# Values estimated by a neural network

With ML-r2SCAN, we obtain for the amorphous SiO2/HfO2 interface with 3.6×10¹⁴ actinium atoms per cm² added as an oxide layer (remark: a learned potential made the glass; this method failed a lab check; the HfO2 is largely crystalline) a gate threshold voltage shift of -0.599 V. With an ML model of the study of adsorption in HSE06+D4 (starting from r²SCAN's structures), we obtain for the (110) facet of CaY2O4 (calcium yttrium oxide) (Cmcm) a F adsorption energy (HSE06+D4) of 0.10 eV. With ML-r2SCAN, we obtain for TiZn2SnMo2O12 (I-4m2) an effective mass (holes) of 2.99 m0. Calculations on LiGaSiO4 (Imma) with ML-r2SCAN yield a bulk modulus B of 186 GPa.